Approximate values from a learned model.

Crystal, Space group, System, Theory, Remark, Result
RhSb, Pnma, "Rh and Sb on each other's sites, charge: 0", ML-r2SCAN, -, energy cost of swapping two nearby atoms 4.19 eV
V3Au, Pm-3n, (210) face, ML-PBEsol, -, surface energy γ 2.69 J m⁻²
CaZnP2, P21/m, O replacing Zn (OZn), ML-r2SCAN with HSE06 band edges, further charges may be stable, E(+1/0) - E_VBM 0.06 eV
FeZr6N4, Cmcm, -, ML-r2SCAN, -, direction-averaged coefficient of linear thermal expansion (CLTE) at room temperature 6.7 ppm/°C
Ni (001)/Sr-terminated SrMoO3 (001) stack, -, -, ML-r2SCAN+rVV10, this method failed a lab check, separation work 1.63 J m⁻²
Ir (001)/SrHfO3 (001) stack, -, -, ML-r2SCAN+rVV10 with HSE06 band edges, -, E_c − E_F at the interface 2.54 eV
ordered Mg0.5Zn0.5O, Pnma, -, ML-HSE06, without LO-TO splitting, highest-frequency Γ mode without LO–TO splitting 641 cm⁻¹
Tc dissolved in Ag at 600 K, -, -, ML-r2SCAN, -, segregation free energy at grain boundaries (ΔF_seg) -0.04 eV
BaSrNCl, R-3m, (11-20) face, ML-r2SCAN+rVV10, -, ionisation energy 2.53 eV
Pd2Cu10AgAu11, P4/mmm, (001) face, ML-RPBE, -, DFT-RPBE OOH adsorption energy 4.35 eV
Fe5O6, P-6m2, -, ML-r2SCAN+U, -, bulk modulus K 174 GPa
Be dissolved in Al at 750 K, -, -, ML-r2SCAN, -, segregation free energy at grain boundaries (ΔF_seg) -0.37 eV